Estimated by a model fitted to DFT

At the surrogate r2SCAN+rVV10 level, lanthanum dihydride (111) (Fm-3m) on top of bismuth phosphate (0001) (P3_121) (remark: this method failed a lab check: work of separation) shows a separation work of 1.73 J/m2.

According to surrogate r2SCAN+rVV10, CuAu(101) on TiAl-terminated Ti3AlN(111) (remark: this method has passed no lab check, and failed one on pairs that react) has an ideal work of separation (W_sep) of 3.65 J/m2.

According to surrogate r2SCAN+rVV10, P42/mnm RuO2(100) on Pnma YF3(111) (remark: this method failed a lab check: work of separation) has a separation work of 0.79 J/m2.

At the surrogate r2SCAN+rVV10 level, carbon(0001) (P6_3/mmc) on top of CuAl(11-2) (C2/m) shows a separation work of 0.49 J/m2.

At the surrogate r2SCAN+rVV10 level, diyttrium carbide (10-14) (R-3m) on top of lanthanum aluminate (11-20) (R-3c) (remark: this method failed a lab check: work of separation) shows a separation work of 1.68 J/m2.

At the surrogate r2SCAN+rVV10 level, YbHg(110) (Pm-3m) on top of thallium bismuth sulfide (01-12) (R-3m) (remark: this method failed a lab check: work of separation) shows a separation work of 1.35 J/m2.

At the surrogate r2SCAN+rVV10 level, P63/mmc RhTe(10-10) on Pm-3m LaZn(100) shows a separation work of 2.42 J/m2.

According to surrogate r2SCAN+rVV10, Gd2BiO2(001) (I4/mmm) on top of zinc aluminate (100) (Fd-3m) (remark: this method failed a lab check: work of separation) has a separation work of 2.89 J/m2.

According to surrogate r2SCAN+rVV10, I4/mcm Ta5Ge3(110) on Pm-3m TaIr3(100) has a separation work of 5.67 J/m2.

According to surrogate r2SCAN+rVV10, iridium(100) (Fm-3m) on top of beryllium carbide (111) (Fm-3m) (remark: this method failed a lab check: work of separation) has a separation work of 3.17 J/m2.

According to surrogate r2SCAN+rVV10, terbium arsenide (100) (Fm-3m) on top of Ti2AlC(0001) (P6_3/mmc) has a separation work of 2.61 J/m2.

According to surrogate r2SCAN+rVV10, nickel ditelluride (0001) (P-3m1) on top of Ba3Nb2O8(0001) (R-3m) (remark: this method failed a lab check: work of separation) has a separation work of 0.3 J/m2.